Zn2Ge2AsP3 in C2 was studied in ML-r2SCAN, where its maximum thickness-mode electromechanical coupling coefficient k_t² equals 0.06 %.
ordered Mg0.5Zn0.5S in Cm was studied in ML-r²SCAN+rVV10 and r²SCAN, where its maximum thickness-mode electromechanical coupling coefficient k_t² equals 1.23 %.
Within ML-r²SCAN+rVV10 and r²SCAN, Ag6TaVS8 in P-4m2 is found to have a maximum thickness-mode electromechanical coupling coefficient k_t² of 0.21 %.
MnTcAsO6 in P42nm was studied in ML-r²SCAN+U and HSE06, where its maximum thickness-mode electromechanical coupling coefficient k_t² equals 0.18 %.
SmBSe3 in Pna21 was studied in ML-r2SCAN, where its maximum thickness-mode electromechanical coupling coefficient k_t² equals 0.73 %.
Within ML-r2SCAN, ScMg2PN4 in Cmm2 is found to have a maximum thickness-mode electromechanical coupling coefficient k_t² of 11.34 %.
Within ML-r2SCAN, K5Y4Si4O16F in I-4 is found to have a maximum thickness-mode electromechanical coupling coefficient k_t² of 0.10 %.
Within ML-r2SCAN, Ag2GaBSe4 in I-4 is found to have a maximum thickness-mode electromechanical coupling coefficient k_t² of 0.88 %.